Output of a DFT surrogate for materials that may not exist

When AlSiO3F (P-6) is calculated with ML-HSE06, the predicted energy band gap is 7.22 eV.

When AlGaMg4As2Se4 (C2) is calculated with ML-G0W0 with spin-orbit coupling, the predicted energy band gap is 3.10 eV.

When Rb7FrH8 (Amm2) is calculated with ML-DD-r²SCANH with spin-orbit coupling, the predicted energy band gap is 4.93 eV.

We ran ML-HSE06 on CeNiKCl6 (P312) and found that its predicted energy band gap is 4.01 eV.

When TcMo4Ti3Ag24Se32 (I-42m) is calculated with ML-HSE06, the predicted energy band gap is 0.44 eV.

When WMoV2Sr2O8 (P-1) is calculated with ML-HSE06, the predicted energy band gap is 1.28 eV.

We ran ML-HSE06 on Fe16Se7 (I-43m) and found that its predicted energy band gap is 0.00 eV.

When Ba3Po2Se (P-3m1) is calculated with ML-DD-r²SCANH with spin-orbit coupling, the predicted energy band gap is 2.29 eV.

When TcMo15OSb15 (Cm) is calculated with ML-HSE06, the predicted energy band gap is 0.00 eV.

When La2NH3 (I-42d) is calculated with ML-HSE06, the predicted energy band gap is 2.51 eV.

When KHoC2O6 (C2/c) is calculated with ML-HSE06 (remark: 4f levels left out), the predicted energy band gap is 6.41 eV.

When Si3Te2 (P63/mmc) is calculated with ML-GW (G0W0@HSE06), the predicted energy band gap is 0.38 eV.